This document contains no calculations or measurements, only machine-learned estimates of what each named method would give. Some random noise has been added.

We consider P on the O sublattice paired with the Bi_Ti substitutional defect at nearest-neighbour distance in anatase TiO2, for which the surrogate HSE06 pair binding energy (energy of the isolated neutral defects minus that of the neutral pair) is 2.36 eV.
Estimated neutral-pair binding energy (positive when the pair is more stable than its separate neutral parts) for interstitial Co and Ru at a site normally held by Al in adjacent positions in the AlAs lattice (surrogate HSE06): 1.3 eV.
Q: What is the surrogate HSE06 association energy (energy released on pairing, with all species neutral) for the 1NN complex of interstitial O with a single Pd interstitial in LaAlO3? A: 2.19 eV.
In surrogate HSE06, the defect-pair binding energy associated with substitutional P on the N site adjacent to one Cr atom in an interstitial position in Si3N4 (P63/m) (remark: all defects neutral) is about 0.6 eV.
At the surrogate HSE06 level, the defect-pair binding energy for the nearest-neighbour configuration of one B atom in an interstitial position and Mg occupying one Y site in Y2O3 (Ia-3) (remark: all defects neutral) is 6.0 eV.
The predicted pairing energy (isolated neutral defects minus neutral pair, positive if bound) for the 1NN complex of H occupying one P site with a single C interstitial in InP (F-43m), using surrogate HSE06, is 3.4 eV.
The surrogate HSE06 data give the pair binding energy (energy of the isolated neutral defects minus that of the neutral pair) for GeO2 (P42/mnm) with an interstitial N atom sitting right next to an extra vanadium atom between lattice sites as about 4.1 eV.
For a complex of Zn at a site normally held by Ti and an interstitial O atom at nearest-neighbour separation in tetragonal SrTiO3, the pair binding energy (energy of the isolated neutral defects minus that of the neutral pair) at the surrogate HSE06 level of theory is about 0.48 eV.
Question: For the first-neighbour pair formed by an extra N atom between lattice sites and the Ga-on-Sn substitution in rutile SnO2, what is the neutral-state binding energy in surrogate HSE06? Answer: 1.4 eV.
In surrogate HSE06, the defect binding energy (pair and separate parts all uncharged, positive means bound) associated with the nearest-neighbour configuration of the Ru interstitial and Si substituting for Al in wurtzite AlN is 0.76 eV.
Turning to a defect pair in GeO2 (P3121) with one Ga atom in place of a host Ge atom next to Be on the Ge sublattice, the surrogate HSE06 neutral complex binding energy amounts to 1.6 eV.
Our surrogate HSE06 estimate of the pair dissociation energy (energy needed to split the neutral pair into isolated neutral defects) for a vacant As site and Cr substituting for B in adjacent positions in the BAs lattice is about 2.97 eV.
Next is the first-neighbour pair formed by the Hf_i defect and a vacancy left by a missing O atom in CeO2, where surrogate HSE06 puts the binding energy (drop in energy from two distant neutral defects to one neutral pair) at about 1.38 eV.
For the complex binding energy (sum of the two neutral formation energies minus that of the neutral pair) for Zr at an interstitial site paired with an interstitial Li atom at nearest-neighbour distance in litharge-type SnO, the surrogate HSE06 value is 0.8 eV.
For the 1NN complex of Se occupying one As site with the Ru interstitial in zinc-blende BAs (remark: all defects neutral), the pair binding energy at the surrogate HSE06 level of theory is about 0.97 eV.
